Predictions of a model fitted to DFT for known or invented materials.

crystal, symmetry, method, remark, result
amorphous Ta43Bi29Nb28 oxide, -, ML-r²SCAN+rVV10, a learned potential made the glass, mass per unit volume 7.0 g cm⁻³
Pd7Cu13, "Cm, No. 8", ML-r2SCAN, -, formation enthalpy -0.1 eV per atom